Estimates for ideal, clean interfaces

When P6/mmm HfB2(11-20) on C2/c NdNbO4(010) is calculated with ML-estimated r2SCAN+rVV10 (remark: this method failed a lab check: work of separation), the interfacial work of separation is 1.83 J m-2. We ran ML-estimated r2SCAN+rVV10 on cubic SrTiO3(110) deposited on orthorhombic BaSiN2(010) and found that its interfacial work of separation is 0.6 J m-2. When the N-ended MoN(11−20) (δ-MoN structure)/Ce(111) interface is calculated with ML-estimated r2SCAN+rVV10 (remark: this method has passed no lab check, and failed one on pairs that react), the interfacial work of separation is 3.53 J m-2. When hexagonal ZrNi3(10-10) deposited on D0a Cu3Al(001) is calculated with ML-estimated r2SCAN+rVV10, the interfacial work of separation is 4.29 J m-2. We ran ML-estimated r2SCAN+rVV10 on P63/mcm Hf5Si3(10-10) on C2/m Sr2Ru3O10(10-1) and found that its interfacial work of separation is 6.19 J m-2. We ran ML-estimated r2SCAN+rVV10 on orthorhombic FeAl6(111) deposited on trigonal SiO2(10-11) (remark: this method failed a lab check: work of separation) and found that its interfacial work of separation is 2.09 J m-2. We ran ML-estimated r2SCAN+rVV10 on B2 YbIn(100) deposited on oP10-CrB4(101) and found that its interfacial work of separation is 2.93 J m-2. We ran ML-estimated r2SCAN+rVV10 on the HfO2(001) (tetragonal zirconia structure)/Sc(0001) interface (remark: this method failed a lab check: a work of adhesion's change between two substrates) and found that its interfacial work of separation is 2.47 J m-2. When pyrochlore Bi2Ru2O7(110) deposited on γ-Ni(100) is calculated with ML-estimated r2SCAN+rVV10, the interfacial work of separation is 2.54 J m-2. We ran ML-estimated r2SCAN+rVV10 on the V2C(111) (ζ-Fe2N structure)/Rh(111) interface (remark: this method has passed no lab check, and failed one on pairs that react) and found that its interfacial work of separation is 4.67 J m-2. When cubic NbRuSb(100) deposited on cubic BeS(110) is calculated with ML-estimated r2SCAN+rVV10, the interfacial work of separation is 0.83 J m-2. We ran ML-estimated r2SCAN+rVV10 on P63/mmc Nb2AlC(0001) on P-4m2 InGaP2(112) [zincblende (110)] (remark: this method failed a lab check: work of separation) and found that its interfacial work of separation is 3.26 J m-2. We ran ML-estimated r2SCAN+rVV10 on orthorhombic Y3Ge5(011) deposited on cubic ScSe(100) and found that its interfacial work of separation is 1.09 J m-2. When B2 NdCd(110) deposited on cubic FeRh(111) is calculated with ML-estimated r2SCAN+rVV10, the interfacial work of separation is 3.02 J m-2. We ran ML-estimated r2SCAN+rVV10 on full-Heusler Co2FeAl(111) deposited on trigonal ZrSe2(0001) (remark: this method failed a lab check: work of separation) and found that its interfacial work of separation is 1.81 J m-2. We ran ML-estimated r2SCAN+rVV10 on monoclinic Hf2Te(001) deposited on trigonal SrMg2N2(0001) (remark: this method failed a lab check: work of separation) and found that its interfacial work of separation is 1.08 J m-2. When the Si-ended Mo5Si3(110) (W5Si3 structure)/In(101) interface is calculated with ML-estimated r2SCAN+rVV10 (remark: this method has passed no lab check, and failed one on pairs that react), the interfacial work of separation is 1.47 J m-2. When SiO2(101) (I-42d) deposited on rhombohedral KErTe2(10-14) is calculated with ML-estimated r2SCAN+rVV10, the interfacial work of separation is 1.67 J m-2. When cubic Laves phase MgCu2(111) deposited on bct In(101) is calculated with ML-estimated r2SCAN+rVV10, the interfacial work of separation is 2.03 J m-2. We ran ML-estimated r2SCAN+rVV10 on 1T-PtTe2(0001) deposited on face-centered cubic Al(100) and found that its interfacial work of separation is 0.77 J m-2. When C2/m TaTe2(20-1) on P4/mmm MnPt(110) is calculated with ML-estimated r2SCAN+rVV10, the interfacial work of separation is 1.37 J m-2. We ran ML-estimated r2SCAN+rVV10 on stannite-type Cu2CdSnTe4(101) deposited on tetragonal YPO4(100) and found that its interfacial work of separation is 0.38 J m-2. When Fd-3m NdPt2(100) on P63/mcm Hf5Ge3(10-10) is calculated with ML-estimated r2SCAN+rVV10, the interfacial work of separation is 3.8 J m-2. When hexagonal close-packed Os(0001) deposited on body-centered cubic Nb(110) is calculated with ML-estimated r2SCAN+rVV10, the interfacial work of separation is 5.69 J m-2.